ML estimates (not simulated directly)

ML-r²SCAN run on HfCrB3 (Cmcm, orthorhombic) finished: maximum spin moment within an atomic sphere = 1.49 μB
ML-r²SCAN run on Ta3MnNbSi2 (Pnnm, orthorhombic) finished: maximum spin moment within an atomic sphere = 2.34 μB
ML-r²SCAN run on Ce2GaGe (P2_1/m, monoclinic) finished: maximum spin moment within an atomic sphere = 1.12 μB
ML-r²SCAN run on Gd3SbO (Pmna, orthorhombic) finished: maximum spin moment within an atomic sphere = 7.06 μB
ML-r2SCAN+rVV10 run on Y2FeC (Immm, orthorhombic) finished: maximum spin moment within an atomic sphere = 2.10 μB
ML-r²SCAN run on MoFe5Ag6 (P1, triclinic) finished: maximum spin moment within an atomic sphere = 3.02 μB
ML-r2SCAN+U run on CoAlTeO6 (C2/c, monoclinic) finished: maximum spin moment within an atomic sphere = 3.12 μB
ML-r2SCAN+U+rVV10 run on CuZn(OH)3I (P2_1, monoclinic) finished: maximum spin moment within an atomic sphere = 0.68 μB
ML-r2SCAN+U run on SrLaCuGaO5 (Cm, monoclinic) finished: maximum spin moment within an atomic sphere = 0.60 μB
ML-r²SCAN run on Mo3Cu3B8 (Pmm2, orthorhombic) finished: maximum spin moment within an atomic sphere = 0.31 μB
ML-r²SCAN run on Rh2FeB2 (Immm, orthorhombic) finished: maximum spin moment within an atomic sphere = 2.54 μB
ML-r2SCAN+rVV10 run on MnP2O8 (P-1, triclinic) finished: maximum spin moment within an atomic sphere = 2.48 μB
ML-r²SCAN run on BaRuTeO6 (P312, trigonal) finished: maximum spin moment within an atomic sphere = 1.13 μB
ML-r²SCAN run on Ta11Cr (Cmmm, orthorhombic) finished: maximum spin moment within an atomic sphere = 2.26 μB
ML-r²SCAN run on MgMnN2 (P2_1/c, monoclinic) finished: maximum spin moment within an atomic sphere = 2.38 μB
ML-r2SCAN+U+rVV10 run on Mg2ZnCu3H9Br3O9 (P-1, triclinic) finished: maximum spin moment within an atomic sphere = 0.71 μB